{"formula": "SiAsTe3", "sg": "R-3", "case": "Sb on the Te site, at the defect's most favorable μ limit", "xc": "ML-r2SCAN+rVV10 with HSE06 band edges", "remark": "further charges may be stable", "formation energy (E_F = E_g/2) [eV]": 0.43}
{"formula": "RhGeTe", "sg": "Pbca", "case": "N on the Te site, at the defect's most favorable μ limit", "xc": "ML-r2SCAN with HSE06 band edges", "remark": "further charges may be stable", "formation energy (E_F = E_g/2) [eV]": 4.94}
{"formula": "Ga4SiO8", "sg": "C2/m", "case": "interstitial H", "xc": "an ML model of the study of a defect (r2SCAN, against HSE06's band edges)", "remark": "further charges may be stable", "E_f(defect) at E_F = (E_V + E_C)/2 for the most favorable chemical potentials [eV]": 0.26}
{"formula": "TaAlBa2O6", "sg": "R-3m", "case": "P at an interstitial site", "xc": "an ML model of the study of a defect (r2SCAN, against HSE06's band edges)", "remark": "further charges may be stable", "E_f(defect) at E_F = (E_V + E_C)/2 for the most favorable chemical potentials [eV]": 4.02}
{"formula": "AlBiO3", "sg": "R3c", "case": "Sn on the Bi site, at the defect's most favorable μ limit", "xc": "ML-r2SCAN with HSE06 band edges", "remark": "further charges may be stable", "formation energy (E_F = E_g/2) [eV]": 1.83}
{"formula": "Ag2GeS3", "sg": "Cmc2_1", "case": "F on the S site, at the defect's most favorable μ limit", "xc": "ML-r2SCAN with HSE06 band edges", "remark": "further charges may be stable", "formation energy (E_F = E_g/2) [eV]": 0.83}
{"formula": "ZrGeTeSe3", "sg": "Cmc2_1", "case": "Se vacancy, at the defect's most favorable μ limit", "xc": "ML-r2SCAN+rVV10 with HSE06 band edges", "remark": "further charges may be stable", "formation energy (E_F = E_g/2) [eV]": 1.44}
{"formula": "CoAsS", "sg": "Pca21", "case": "S vacancy, in the growth that favours it most", "xc": "ML-r2SCAN with HSE06 band edges", "remark": "further charges may be stable", "formation energy (E_F = E_g/2) [eV]": 2.40}
{"formula": "Mg8Th2Se3S9", "sg": "P-3", "case": "Mg on the S site, at the defect's most favorable μ limit", "xc": "ML-r2SCAN with HSE06 band edges", "remark": "further charges may be stable", "formation energy (E_F = E_g/2) [eV]": 1.10}
{"formula": "WSnCu6Lu2Se11", "sg": "P-1", "case": "Cu vacancy, at the defect's most favorable μ limit", "xc": "ML-r2SCAN+rVV10 with HSE06 band edges", "remark": "further charges may be stable", "formation energy (E_F = E_g/2) [eV]": 0.29}
{"formula": "YAl3B4O12", "sg": "R32", "case": "Ga on the Al site, at the defect's most favorable μ limit", "xc": "ML-r2SCAN with HSE06 band edges", "remark": "further charges may be stable", "formation energy (E_F = E_g/2) [eV]": 0.19}
{"formula": "B2AsP", "sg": "R3m", "case": "H at an interstitial site", "xc": "an ML model of the study of a defect (r2SCAN+rVV10, against HSE06's band edges)", "remark": "further charges may be stable", "E_f(defect) at E_F = (E_V + E_C)/2 for the most favorable chemical potentials [eV]": 3.04}
{"formula": "CuP10", "sg": "P-1", "case": "O on P's site, in the growth that favours it most", "xc": "ML-r2SCAN+rVV10 with HSE06 band edges", "remark": "further charges may be stable", "formation energy (E_F = E_g/2) [eV]": 1.92}
{"formula": "KAs2F7", "sg": "P2_1/c", "case": "Ba on the K site, at the defect's most favorable μ limit", "xc": "ML-r2SCAN with HSE06 band edges", "remark": "further charges may be stable", "formation energy (E_F = E_g/2) [eV]": 0.80}
{"formula": "kesterite SnBeCu2Se4", "case": "H at an interstitial site", "xc": "an ML model of the study of a defect (r2SCAN, against HSE06's band edges)", "remark": "further charges may be stable", "E_f(defect) at E_F = (E_V + E_C)/2 for the most favorable chemical potentials [eV]": 1.70}
{"formula": "AlInCu2Te4", "sg": "I-4", "case": "Cd on the In site", "xc": "an ML model of the study of a defect (r2SCAN+rVV10, against HSE06's band edges)", "remark": "further charges may be stable", "E_f(defect) at E_F = (E_V + E_C)/2 for the most favorable chemical potentials [eV]": -0.17}